ML estimates for real and hypothetical materials:

[ML-HSE06] InMg2SbN4 (Pmn21, #31), Ca replacing In (CaIn) (remark: further charges may be stable): acceptor ionization energy (0/-1) = 0.6 eV
[ML-RPBE] Zn2Na3KGe2 (001) surface (Pm, #6): O adsorption energy (RPBE) = 0.0 eV
[ML-r2SCAN with HSE06's shift] amorphous titanium yttrium oxide (Ti0.51Y0.49O1.755) (remark: a learned potential made the glass; this method failed a lab check): estimated E_Tauc = 4.4 eV
[ML-HSE06] (H3O)NO3·2H2O (P212121, #19): high-frequency dielectric constant ε∞ = 2.2
[ML-r2SCAN] Ga6Te4Mo2Os3 (P21, #4): static k value = 29
[ML-r2SCAN with HSE06 band edges] TmRbO2 (R-3m, #166), Mg replacing Tm (MgTm) (remark: further charges may be stable; 4f levels left out): (+1/0) donor level above the valence band = 0.8 eV
[ML-HSE06] Cd2Si2As3P (C2), (100) surface, from the bulk band edges: ionization potential (IP) = 5.6 eV
[an ML model of a dielectric-dependent hybrid+SOC] KTa0.75Sb0.25O3/potassium tantalate heterojunction, pseudomorphic on KTaO3(001) (remark: this method failed a lab check): band offset CBM(KTaO3) − CBM(KTa0.75Sb0.25O3) = -0.1 eV